Estimates for ideal, clean interfaces

Within surrogate r²SCAN+rVV10, HfRu(110) (Pm-3m) deposited on HfW2(110) (Fd-3m) is found to have an ideal work of separation of 4.84 J/m^2.

Within surrogate r²SCAN+rVV10, Fm-3m Al(111) on R-3m RbSmS2(11-20) (remark: this method failed a lab check: work of separation) is found to have an ideal work of separation of 0.84 J/m^2.

Within surrogate r²SCAN+rVV10, Cu3Al(100) (Pmmn) deposited on CdP2(100) (Pna21) (remark: this method failed a lab check: work of separation) is found to have an ideal work of separation of 1.25 J/m^2.

Mn2Au(110) (I4/mmm) deposited on Ta3B2(100) (P4/mbm) was studied in surrogate r²SCAN+rVV10, where its ideal work of separation equals 3.54 J/m^2.

IrGe(001) (Pnma) deposited on Tb2O2Te(101) (I4/mmm) was studied in surrogate r²SCAN+rVV10 (remark: this method failed a lab check: work of separation), where its ideal work of separation equals 1.37 J/m^2.

Rb2Se(110) (Fm-3m) deposited on Bi2Al4O9(010) (Pbam) was studied in surrogate r²SCAN+rVV10, where its ideal work of separation equals 0.68 J/m^2.

Within surrogate r²SCAN+rVV10, the Sb(0001)–polar orthorhombic hafnia-structured ZrO2(110) interface (remark: this method failed a lab check: a work of adhesion's change between two substrates) is found to have an ideal work of separation of 0.51 J/m^2.

Within surrogate r²SCAN+rVV10, YB12(111) (Fm-3m) deposited on MgCl2(0001) (P-3m1) (remark: this method failed a lab check: work of separation) is found to have an ideal work of separation of 0.19 J/m^2.

Im-3m Mo(111) on P63/mmc Hf(10-11) was studied in surrogate r²SCAN+rVV10, where its ideal work of separation equals 4.31 J/m^2.

Within surrogate r²SCAN+rVV10, ZrTe(10-11) (P-6m2) deposited on As(0001) (R-3m) is found to have an ideal work of separation of 1.44 J/m^2.

Within surrogate r²SCAN+rVV10, Po(100) (Pm-3m) deposited on W2C(111) (Pbcn) is found to have an ideal work of separation of 2.28 J/m^2.

Within surrogate r²SCAN+rVV10, R3m BaTiO3(11-20) on P-4m2 AlGaAs2(112) [zincblende (110)] is found to have an ideal work of separation of 1.41 J/m^2.

Within surrogate r²SCAN+rVV10, I-42d CuGaS2(101) on P-4m2 Ga2AsP(100) [zincblende (110)] is found to have an ideal work of separation of 0.77 J/m^2.

the CuZn(110)–PtSi(210) interface was studied in surrogate r²SCAN+rVV10 (remark: this method has passed no lab check, and failed one on pairs that react), where its ideal work of separation equals 2.38 J/m^2.

Pnma PdSi(101) on P-3m1 Ge2As2Te5(0001) was studied in surrogate r²SCAN+rVV10 (remark: this method failed a lab check: work of separation), where its ideal work of separation equals 1.02 J/m^2.

CuSe2(101) (Pnnm) deposited on YCuS2(100) (Pnma) was studied in surrogate r²SCAN+rVV10 (remark: this method failed a lab check: work of separation), where its ideal work of separation equals 0.39 J/m^2.

Within surrogate r²SCAN+rVV10, YRh2(110) (Fd-3m) deposited on MgI2(0001) (P-3m1) (remark: this method failed a lab check: work of separation) is found to have an ideal work of separation of 0.69 J/m^2.

the V(110)–Al-terminated AlB2(0001) interface was studied in surrogate r²SCAN+rVV10 (remark: this method has passed no lab check, and failed one on pairs that react), where its ideal work of separation equals 4.18 J/m^2.

P4/mmm MnIr(101) on P212121 BeO2H2(011) was studied in surrogate r²SCAN+rVV10 (remark: this method failed a lab check: work of separation), where its ideal work of separation equals 0.78 J/m^2.

Within surrogate r²SCAN+rVV10, Cu2SnTe3(121) (Imm2) deposited on Bi2Te2Se(0001) (R-3m) (remark: this method failed a lab check: work of separation) is found to have an ideal work of separation of 0.26 J/m^2.

Ti(0001) (P63/mmc) deposited on TlInS2(0001) (P63/mmc) was studied in surrogate r²SCAN+rVV10 (remark: this method failed a lab check: work of separation), where its ideal work of separation equals 0.95 J/m^2.

Within surrogate r²SCAN+rVV10, Fm-3m YH2(110) on P-31m SrSb2O6(11-20) (remark: this method failed a lab check: work of separation) is found to have an ideal work of separation of 3.03 J/m^2.

Within surrogate r²SCAN+rVV10, I4/mmm OsAl2(001) on Pn-3m SiC2N4(100) is found to have an ideal work of separation of 1.65 J/m^2.

ScRh3(111) (Pm-3m) deposited on LaMg3(111) (Fm-3m) was studied in surrogate r²SCAN+rVV10, where its ideal work of separation equals 3.43 J/m^2.

InGaSb2(001) (P-4m2) [zincblende (100)] deposited on CuAlTe2(001) (I-42d) was studied in surrogate r²SCAN+rVV10, where its ideal work of separation equals 1.07 J/m^2.

Pm-3m TiRe(100) on P-3m1 Ge2Sb2Te5(0001) was studied in surrogate r²SCAN+rVV10 (remark: this method failed a lab check: work of separation), where its ideal work of separation equals 2.36 J/m^2.

Ta4N5(001) (I4/m) deposited on ZrN(100) (Fm-3m) was studied in surrogate r²SCAN+rVV10, where its ideal work of separation equals 2.83 J/m^2.

Ta2Se(001) (P4/nmm) deposited on Fe2B(101) (I4/mcm) was studied in surrogate r²SCAN+rVV10, where its ideal work of separation equals 1 J/m^2.

Within surrogate r²SCAN+rVV10, Cmc21 Ge2ON2(100) on P4mm BaTiO3(110) is found to have an ideal work of separation of 3.11 J/m^2.

Cmcm Nb2B3(010) on R-3 MgPdF6(01-12) was studied in surrogate r²SCAN+rVV10 (remark: this method failed a lab check: work of separation), where its ideal work of separation equals 5.34 J/m^2.

Within surrogate r²SCAN+rVV10, SrSn(111) (Cmcm) deposited on VIr3(110) (Pm-3m) is found to have an ideal work of separation of 3.21 J/m^2.

Within surrogate r²SCAN+rVV10, Pnma GdGaO3(001) on Fm-3m BaF2(111) is found to have an ideal work of separation of 1.2 J/m^2.